Approximate values: calculated results with some random noise added.

Approximate HSE06 puts the migration barrier along [0 0 1] for interstitial silver diffusion in rutile tin dioxide (P4<sub>2</sub>/mnm, tetragonal, 2+ charge state, unpaired electrons: 1) at 0.55 eV.
The approximate r²SCAN+rVV10 with HSE06 band edges VBO (ZrNI − TeO<sub>2</sub>) for a bilayer with TeO<sub>2</sub> on top of ZrNI (remark: this method failed a lab check: barrier for holes) is 1.0 eV.
We consider the F<sub>i</sub>-Mg<sub>Si</sub> complex in alpha-quartz silica (remark: Mg_Si–F_i(+1) can rearrange into a lower defect; the host may rearrange around Mg_Si–F_i(+1); Mg_Si–F_i(0) can rearrange into a lower defect; Mg_Si–F_i can rearrange into a lower defect), for which the approximate PBE0 E(+/0) - E<sub>VBM</sub> is 1.77 eV.
Using approximate HSE06 + SOC, we find that the CBO (Cd<sub>0.875</sub>Mg<sub>0.125</sub>S<sub>0.8125</sub>Te<sub>0.1875</sub> − MgS<sub>0.875</sub>Te<sub>0.125</sub>) for the interface of MgTe<sub>0.125</sub>S<sub>0.875</sub> with Cd<sub>0.875</sub>Mg<sub>0.125</sub>S<sub>0.8125</sub>Te<sub>0.1875</sub>, strained to InP (001) is about -1.35 eV.
We consider β-Al0.25In0.25Ga1.5O3/β-In0.5Ga1.5O3 on β-Al0.25In0.25Ga1.5O3(010) (remark: this method failed a lab check: barrier for holes), for which the approximate dielectric-dependent hybrid + SOC VBO (β-Al<sub>0.25</sub>In<sub>0.25</sub>Ga<sub>1.5</sub>O<sub>3</sub> − β-In<sub>0.5</sub>Ga<sub>1.5</sub>O<sub>3</sub>) is about -0.1 eV.
The approximate HSE06 energy of the impurity replacing In in the third atomic layer of InP with respect to the main interface site for Fe in place of Al or In at the interface of In0.5Al0.5As on InP(001) (1.43×10¹⁴ per cm²) is about 0.04 eV.
Estimated average segregation energy per defect for a Σ3(112) grain boundary in Mo with C in hole 1, in a 2-fold cell (approximate r2SCAN): -1.85 eV.
Approximate r2SCAN | Se replacing As at the interface between Al<sub>0.25</sub>Ga<sub>0.75</sub>As and the GaAs(001) substrate (1.56×10¹⁴/cm²) | energy of segregation to the interface from within GaAs | -0.1 eV
If you need the migration barrier in all three dimensions for vacancy-assisted diffusion of substitutional palladium on niobium sites in bcc niobium (Im-3m, cubic), approximate r2SCAN gives about 1.01 eV.
Going by approximate r²SCAN+rVV10 with HSE06 band edges, the CBO (La<sub>2</sub>Hf<sub>2</sub>O<sub>7</sub> − Rh<sub>2</sub>O<sub>3</sub>) for the La<sub>2</sub>Hf<sub>2</sub>O<sub>7</sub> (110)/Rh<sub>2</sub>O<sub>3</sub> (010) interface should be about 2.65 eV.
Density functional theory with approximate HSE06 puts the E(+/0) - E<sub>VBM</sub> for the Sr<sub>La</sub>-Si<sub>La</sub> complex in hexagonal lanthana at about 0.30 eV.
With approximate HSE06, the highest transition-state energy among solute hops for vacancy-assisted diffusion of substitutional titanium on gallium sites in zinc blende gallium arsenide (F-43m, cubic, 2- charge state) is about 0.9 eV.
What does approximate r2SCAN give for the impurity-vacancy binding energy (positive for attraction) of vacancy-assisted diffusion of substitutional zirconium on titanium sites in hcp titanium (P6<sub>3</sub>/mmc, hexagonal)? about 0.11 eV.
Property: VBO (HfS<sub>2</sub> − CdCl<sub>2</sub>); system: a bilayer with CdCl<sub>2</sub> on top of HfS<sub>2</sub> (remark: this method failed a lab check: barrier for holes); approximate r²SCAN+rVV10 with HSE06 band edges value: 1.9 eV.
The table lists the approximate r2SCAN migration barrier in all three dimensions for vacancy-assisted diffusion of substitutional fluorine on oxygen sites in bixbyite yttria (Ia-3, cubic, 1+ charge state) as about 2.3 eV.
Using approximate r²SCAN+rVV10, we find that the unrelaxed interfacial cleavage energy for the 1L-ZrSe<sub>3</sub>/Au (100) interface (remark: the sheet didn't stay whole) is 1.25 J/m².
The predicted electron Schottky barrier shift Δφ<sub>Bn</sub> for the C-for-Si substitution in layer 1 of a-Ti<sub>0.50</sub>Si<sub>0.50</sub>/Si interface sample 4 (site 1, NN: 1 Ti + 4 Si), using approximate HSE06 + SOC, is 0.1 eV.
For the average segregation energy per defect for a Σ3(112) grain boundary in Mo with C in hole 3 and S for its tight atom, in a 2-fold cell, the approximate r2SCAN value is about -0.57 eV.
